The numbers that follow are not calculations or measurements: all are machine-learned estimates of what the specified method would give. Some random noise has been added.

Modelling the Bi(0001)/HfO2(110) (polar orthorhombic hafnia structure) junction incorporating a sheet density of 4.8e14 O atoms per cm² (remark: not checked against measurements) with ML-estimated r2SCAN, one finds that the interfacial work of separation is 0.9 J/m².
Within the ML-estimated r2SCAN+rVV10 approximation, the relaxed film-substrate work of separation for the TiAl(101)/Ta2C(01-12) (anti-CdI2 structure) interface with F at a dose of 5.3e14 cm^-2 (remark: this method has passed no lab check, and failed one on pairs that react) takes the value 1.8 J/m².
What does ML-estimated r2SCAN+rVV10 give for the film-substrate work of separation (including relaxation, with the impurity remaining on the surface where it is more stable) of Sb(0001) in contact with W2C(111) (ζ-Fe2N structure) across an interface containing 1.60 ML of Ti (remark: this method has passed no lab check, and failed one on pairs that react)? about 3.14 J/m2.
Result for F on the As sublattice in the first coordination shell of substitutional Nb on the Al site in zinc-blende AlAs, ML-estimated HSE06 level, defect binding energy (pair and separate parts all uncharged, positive means bound): 0.77 eV.
